Predictions of a model fitted to DFT for real and hypothetical materials (not calculations)

Within ML-r²SCAN+rVV10, amorphous Zn61Hf33Ge6 oxide (remark: a learned potential made the glass) is found to have an E-modulus of 107 GPa.
Ta0.55Ga0.45OxNy glass (N/(N+O) = 0.12) was studied in ML-r²SCAN+rVV10 (remark: a learned potential made the glass), where its E-modulus equals 101 GPa.
Within ML-r²SCAN+rVV10, amorphous Ge20Sb32Te48 (remark: a learned potential made the glass) is found to have an E-modulus of 24.4 GPa.
Within ML-r²SCAN+rVV10, Ge50In11Ti39 glass (remark: a learned potential made the glass) is found to have an E-modulus of 92 GPa.
Zr0.55Ti0.31La0.14O1.93 glass was studied in ML-r²SCAN+rVV10 (remark: a learned potential made the glass), where its E-modulus equals 124 GPa.
As26Sb8Se27Si39 glass was studied in ML-r²SCAN+rVV10 (remark: a learned potential made the glass), where its E-modulus equals 37.4 GPa.
Within ML-r²SCAN+rVV10, Si0.47Y0.38Lu0.15O1.735 glass (remark: a learned potential made the glass) is found to have an E-modulus of 94 GPa.
amorphous Ta76Ni11P13 was studied in ML-r2SCAN meta-GGA (remark: a learned potential made the glass; the modulus is about 15% above a fully relaxed glass's), where its E-modulus equals 168 GPa.
Zr0.67Si0.33O2 glass was studied in ML-r²SCAN+rVV10 (remark: a learned potential made the glass), where its E-modulus equals 109 GPa.
Within ML-r²SCAN+rVV10, Sb6Se18Te76 glass (remark: a learned potential made the glass) is found to have an E-modulus of 18.7 GPa.
N9Pt29Ti14Zr48 glass was studied in ML-r2SCAN meta-GGA (remark: a learned potential made the glass; the modulus is about 15% above a fully relaxed glass's), where its E-modulus equals 104 GPa.
Within ML-r²SCAN+rVV10, amorphous Sn60Ta40 oxide (remark: a learned potential made the glass) is found to have an E-modulus of 113 GPa.